It is well established that the ML-estimated elastic constant C44 of Mn3Al2Si2Ge3O16 is 59 GPa.